Machine-learning estimates, not calculations

Task: estimate the estimated HSE06 result for a complex of manganese substituting for zinc and an O_Zn substitution in crystalline InGaZnO4, with Ga and Zn ordered in rows.
Answer: pair binding energy for a Fermi level at mid-gap 0.51 eV

Task: estimate the ML-estimated HSE06 result for a Cl atom occupying an O site beside a Be atom occupying an Al site in α-Al2O3 (remark: shallow levels aren't counted).
Answer: ε(+3/+2) above the valence band maximum 0.04 eV

Q: What does ML-predicted HSE06 give for a vacant O site beside a Mn_Ge substitution in alpha-quartz GeO2 (remark: shallow levels aren't counted)?
A: The E(+1/0) − E_VBM is 3.19 eV.

Q: What does surrogate HSE06 give for the Zn-on-Ge substitution directly beside In occupying one Ge site in diamond-cubic Ge (Fd-3m)?
A: The binding energy (positive if they attract) (between neutral defects) is 0.06 eV.

Task: estimate the surrogate HSE06 result for the In_Zr substitutional defect with the Ge-on-Zr substitution as its nearest neighbour in monoclinic ZrO2 (P21/c).
Answer: binding energy with the Fermi level at the conduction band's bottom -0.18 eV

Q: What does estimated HSE06 give for the Fe_i-O_i complex in silicon (remark: shallow levels aren't counted)?
A: The ε(+1/0) above the valence band maximum is 0.75 eV.

Task: estimate the ML-estimated HSE06 result for Ga occupying one C site next to substitutional Ti on the C site in 4H-SiC (remark: shallow levels aren't counted).
Answer: +2/+1 level, VBM-referenced 0.47 eV

Q: What does estimated HSE06 give for a substitutional calcium impurity at the silicon site next to vanadium at an interstitial site in low quartz (SiO₂)?
A: The association energy for neutral pair from neutral constituents (positive if bound) is 7.18 eV.

Task: estimate the ML-estimated HSE06 result for the Ca_C-Si_C complex in diamond.
Answer: association energy for Ca_C(0) + Si_C(0) → Ca_C–Si_C(0) 2.06 eV

Q: What does estimated HSE06 give for a complex of a V_Hf vacancy and a V_Hf vacancy in m-HfO2?
A: The binding energy (positive if they attract) (between neutral defects) is 1.13 eV.

Q: What does ML-estimated HSE06 give for the nearest-neighbour pair of the Sb-on-B substitution and substitutional C on the N site in zinc-blende BN?
A: The pair binding energy (C_N(-1) + Sb_B(+2) → C_N–Sb_B(+1)) is 2.58 eV.

Task: estimate the ML-HSE06 result for S on the O sublattice in the first coordination shell of the N_i defect in cubic In2O3.
Answer: energy released by the reaction S_O(0) + N_i(+1) → S_O–N_i(+1) 0.42 eV